# Predictions of a model fitted to DFT for possibly hypothetical materials

Crystal & Method & Density [g/cm³] \\
\hline
a-SiSbSe (atomic ratio Si:Sb:Se = 16:15:69) & an ML model of a learned potential & 4.07 \\
amorphous Si63Mg18Al11Zr8 oxide & an ML model of a learned potential & 2.61 \\
a-GaGeAs (atomic ratio Ga:Ge:As = 60:37:3) & an ML model of a learned potential & 4.83 \\
a-GeAsTeSe (atomic ratio Ge:As:Te:Se = 37:30:6:27) & an ML model of a learned potential & 4.75 \\
a-Si$_{21.82}$Al$_{12.16}$Y$_{1.07}$Sr$_{0.72}$O$_{64.22}$ & an ML model of a learned potential & 2.49 \\
a-Y$_{17.1}$Si$_{15.6}$Mg$_{5.3}$O$_{62}$ & an ML model of a learned potential & 3.88 \\
a-Si$_{25.6}$Mg$_{17.1}$O$_{35.6}$N$_{21.8}$ & an ML model of a learned potential & 2.77 \\
amorphous Si61Ta26Ti7Sr6 oxide & an ML model of a learned potential & 3.70 \\
a-GeAsS (atomic ratio Ge:As:S = 13:47:40) & an ML model of a learned potential & 3.47 \\
a-Si$_{34}$Ti$_{1.8}$Sr$_{1.1}$O$_{43.5}$N$_{19.5}$ & an ML model of a learned potential & 2.63 \\
a-AsS (atomic ratio As:S = 27:73) & an ML model of a learned potential & 2.63 \\
amorphous Si4Sb8Ge88 & an ML model of a learned potential & 4.93 \\
amorphous As38Sb12Se50 & an ML model of a learned potential & 4.53 \\
a-GeAsSeS (atomic ratio Ge:As:Se:S = 10:13:65:12) & an ML model of a learned potential & 3.84 \\
a-GeS (atomic ratio Ge:S = 52:48) & an ML model of a learned potential & 3.62 \\
amorphous Al52Si43La5 oxide & an ML model of a learned potential & 2.76 \\